Estimates for ideal, clean interfaces

estimated r2SCAN+rVV10 run on gallium oxide (01-12) [R-3c] with a KAgO(101) [I4/mmm] overlayer finished: W_sep = 1.07 J m-2
estimated r2SCAN+rVV10 run on barium hexafluorotitanate (01-12) [R-3m] with a tantalum hemicarbide (01-11) [P-3m1] overlayer (remark: this method failed a lab check: work of separation) finished: W_sep = 1.02 J m-2
estimated r2SCAN+rVV10 run on In4Sn3O12(001) [P-1] with a titanium diboride (10-11) [P6/mmm] overlayer (remark: this method failed a lab check: work of separation) finished: W_sep = 2.85 J m-2
estimated r2SCAN+rVV10 run on P63/mmc Zr(10-11) on F-43m BeTe(110) (remark: this method failed a lab check: work of separation) finished: W_sep = 1.84 J m-2
estimated r2SCAN+rVV10 run on dysprosium(10-11) [P63/mmc] with a lutetium(10-10) [P63/mmc] overlayer finished: W_sep = 2.27 J m-2
estimated r2SCAN+rVV10 run on Im-3m K(100) on Pm-3m RuAl(110) finished: W_sep = 1.21 J m-2
estimated r2SCAN+rVV10 run on lithium orthotantalate (001) [C2/c] with an Y2BiO2(001) [I4/mmm] overlayer (remark: this method failed a lab check: work of separation) finished: W_sep = 1.32 J m-2
estimated r2SCAN+rVV10 run on I-42d ZnGeP2(100) on Pm-3m K3AuO(100) finished: W_sep = 1.34 J m-2
estimated r2SCAN+rVV10 run on chromium nitride (100) [Fm-3m] with an OsAl2(101) [I4/mmm] overlayer finished: W_sep = 2.47 J m-2
estimated r2SCAN+rVV10 run on tungsten disilicide (001) [I4/mmm] with an yttrium diboride (10-10) [P6/mmm] overlayer finished: W_sep = 4.37 J m-2
estimated r2SCAN+rVV10 run on palladium(111) [Fm-3m] with a Zr5Si3(0001) [P63/mcm] overlayer finished: W_sep = 4.57 J m-2
estimated r2SCAN+rVV10 run on Pm-3m ZrIr3(111) on R-3c CaCO3(10-14) (remark: this method failed a lab check: work of separation) finished: W_sep = 1.06 J m-2
estimated r2SCAN+rVV10 run on Im-3m Li(111) on P63/mmc Hf3Al3C5(0001) finished: W_sep = 1.68 J m-2
estimated r2SCAN+rVV10 run on Fm-3m Ca(111) on Fm-3m SrF2(111) (remark: this method failed a lab check: work of separation) finished: W_sep = 0.81 J m-2
estimated r2SCAN+rVV10 run on interface between iridium(111) and Ti-terminated titanium silicon carbide (0001) (remark: this method has passed no lab check, and failed one on pairs that react) finished: W_sep = 6.11 J m-2
estimated r2SCAN+rVV10 run on iron diarsenide (001) [Pnnm] with a ruthenium diarsenide (010) [Pnnm] overlayer finished: W_sep = 2.28 J m-2
estimated r2SCAN+rVV10 run on indium arsenide (100) [F-43m] with an iron(100) [Im-3m] overlayer (remark: this method failed a lab check: work of separation) finished: W_sep = 2.41 J m-2
estimated r2SCAN+rVV10 run on carbon(0001) [P63/mmc] with a molybdenum(111) [Im-3m] overlayer finished: W_sep = 0.98 J m-2
estimated r2SCAN+rVV10 run on Im-3m Mo(110) on I4/mmm MoSi2(101) finished: W_sep = 4.36 J m-2
estimated r2SCAN+rVV10 run on selenium(10-10) [P3121] with a MgCu2(111) [Fd-3m] overlayer (remark: this method failed a lab check: work of separation) finished: W_sep = 2.31 J m-2
estimated r2SCAN+rVV10 run on Fd-3m Mg2GeO4(111) on Fm-3m Ba2MgWO6(111) finished: W_sep = 3 J m-2
estimated r2SCAN+rVV10 run on molybdenum ditelluride (001) [P21/m] with a Nb4N5(100) [I4/m] overlayer finished: W_sep = 0.9 J m-2
estimated r2SCAN+rVV10 run on titanium diselenide (0001) [P-3m1] with a nickel diantimonide (101) [Pnnm] overlayer finished: W_sep = 0.43 J m-2
estimated r2SCAN+rVV10 run on YIr2(100) [Fd-3m] with a bismuth iridate (111) [Fd-3m] overlayer finished: W_sep = 2.85 J m-2
estimated r2SCAN+rVV10 run on indium monoselenide (0001) [P-6m2] with a Cs2P3(001) [Fmmm] overlayer finished: W_sep = 0.23 J m-2
estimated r2SCAN+rVV10 run on barium selenide (100) [Fm-3m] with a TmAu(100) [Pm-3m] overlayer (remark: this method failed a lab check: work of separation) finished: W_sep = 0.93 J m-2
estimated r2SCAN+rVV10 run on Ce(111) on Nb2C(01−11) (anti-CdI2 structure) (remark: this method has passed no lab check, and failed one on pairs that react) finished: W_sep = 2.96 J m-2
estimated r2SCAN+rVV10 run on Pm-3m VTc(100) on I-4 Cu2ZnGeTe4(001) (remark: this method failed a lab check: work of separation) finished: W_sep = 3.02 J m-2
estimated r2SCAN+rVV10 run on platinum diselenide (0001) [P-3m1] with a cobalt monogermanide (100) [C2/m] overlayer finished: W_sep = 1 J m-2
estimated r2SCAN+rVV10 run on strontium zinc oxide (100) [Pnma] with a hafnium diboride (10-11) [P6/mmm] overlayer (remark: this method failed a lab check: work of separation) finished: W_sep = 1.46 J m-2
estimated r2SCAN+rVV10 run on titanium trisulfide (001) [P21/m] with a strontium hydride (011) [Pnma] overlayer finished: W_sep = 0.48 J m-2
estimated r2SCAN+rVV10 run on indium arsenide (110) [F-43m] with a CaZnF4(101) [I41/a] overlayer finished: W_sep = 0.72 J m-2